At the ML-r2SCAN+rVV10 level, silver mercury fluoride (Ag2HgF) (C2/m, #12) shows a Drude plasma frequency of 4.87 eV.
According to ML-DFT-r2SCAN, Hf3Sc4Rh4 (Fm-3m) has a Drude plasma frequency of 2.38 eV.
At the ML-DFT-r2SCAN level, Ni15CuSn4 (P4/mmm) shows a Drude plasma frequency of 2.21 eV.
According to ML-DFT-r2SCAN, intermetallic Ta2HfRh (P4mm, #99) has a Drude plasma frequency of 4.77 eV.